Machine-learning estimates, not calculations

ML-predicted r2SCAN meta-GGA run on TiO2 [P42/mnm], Mn migration by the interstitial mechanism, rutile, charge +2 finished: migration barrier = 1.08 eV